Surrogate-model predictions

{"compound": "c-In2O3", "system": "1NN complex of Ca substituting for In with one N atom in place of a host O atom", "method": "ML-predicted HSE06", "binding energy (positive if they attract) (between neutral defects) [eV]": 1.44}
{"compound": "wurtzite ZnO", "system": "Hf substituting for Zn next to Mg occupying one Zn site", "method": "estimated HSE06", "binding energy of the complex formed via Hf_Zn(+2) + Mg_Zn(0) → Hf_Zn–Mg_Zn(+2) [eV]": 0.02}
{"compound": "InGaZnO4", "space_group": "P2/m", "system": "Li replacing a Ga atom next to Nb substituting for Ga, an ordered alloy", "method": "surrogate HSE06", "remark": "shallow levels aren't counted", "transition level above valence band (+2/+1) [eV]": 0.04}
{"compound": "cubic ZnTe", "system": "nearest-neighbour configuration of a single P atom replacing Te and the O_Te substitutional defect", "method": "surrogate HSE06", "energy lowering upon pairing, O_Te(0) + P_Te(-1) → O_Te–P_Te(-1) [eV]": 0.09}
{"compound": "α-quartz SiO2", "system": "nearest-neighbor pair of scandium in place of one silicon atom and a Mg_Si substitution", "method": "ML-HSE06", "remark": "shallow levels aren't counted", "-1/-2 thermodynamic level (from VBM) [eV]": 4.02}
{"compound": "HfSiO4", "system": "Ni(i) [+1], zircon-type", "method": "ML-r2SCAN", "migration barrier [eV]": 0.45}
{"compound": "LiTaO3", "system": "Na in interstitial configuration, q = +1, rhombohedral", "method": "ML-r2SCAN", "hopping barrier for long-range diffusion [eV]": 1.46}
{"compound": "ZrSiO4", "space_group": "I41/amd", "system": "La substituting for Zr paired with a K atom at an interstitial site", "method": "ML-predicted HSE06", "binding energy (Fermi level at mid-gap) [eV]": 0.49}